Q: What does ML-r2SCAN+rVV10 with HSE06 band edges give for the Mo (111)/1L-SnS junction (remark: this method failed a lab check)?
A: The ΦBn is 0.75 eV.

Task: estimate the ML-r2SCAN with HSE06 band edges result for Ni3B on Ge(111) (remark: this method failed a lab check).
Answer: ΦBn 0.62 eV

Task: estimate the ML-r²SCAN result for Zr3La on amorphous SiO2 (remark: a learned potential made the glass; this method failed a lab check).
Answer: EWF 3.25 eV

Task: estimate the ML-r2SCAN with hybrid band edges result for a film of amorphous B0.6Hf0.4O1.7 on 1L-MoS2 (remark: a learned potential made the glass; this method failed a lab check).
Answer: conduction band offset (CBO, B0.6Hf0.4O1.7 relative to MoS2) 2.66 eV

Task: estimate the ML-HSE06 result for interstitial O in Sc2AlSb3O12 (space group P21/c) (remark: further charges may be stable).
Answer: (0/+) level relative to the valence band maximum 1.07 eV

Q: What does ML-r2SCAN+U give for tetragonal CaMnO2 (space group I-42d)?
A: The shear modulus G is 18.5 GPa.

Task: estimate the ML-r²SCAN result for triclinic HfIn2Ga (space group P-1).
Answer: ωp 4.65 eV

Q: What does ML-r²SCAN give for amorphous Si58Sr22Ti20 oxide (remark: a learned potential made the glass)?
A: The estimated bandgap energy with band tails included is 3.34 eV.

Q: What does ML-r2SCAN+rVV10 give for orthorhombic LaInO3 (110) on hcp Lu (0001) (remark: this method failed a lab check)?
A: The work of separation W_sep is 4.15 J m⁻².

Q: What does ML-HSE06 with spin–orbit coupling give for the Sn0.0625Si0.9375/Sn0.0625Ge0.9375 interface, pseudomorphic on ZnS0.4Te0.6(110) (remark: this method failed a lab check)?
A: The VBO (Si0.9375Sn0.0625 − Ge0.9375Sn0.0625) is -0.50 eV.

Task: estimate the ML-r²SCAN result for K2NaAlH6 (space group R-3m).
Answer: effective mass (holes) 1.32 mₑ

Task: estimate the ML-HSE06 result for monoclinic Na5TlF8 (space group C2/m).
Answer: ε∞ 1.96